Neural-network predictions for real and hypothetical materials:

With ML-r2SCAN meta-GGA, we obtain for amorphous Co41Fe33Si26 (remark: a learned potential made the glass) a formation energy of -0.14 eV/atom.